Q: What does ML-RPBE give for the (100) Nb₄As₃Se surface (space group Cm)?
A: The DFT-RPBE adsorption energy E_ads of H is -0.35 eV.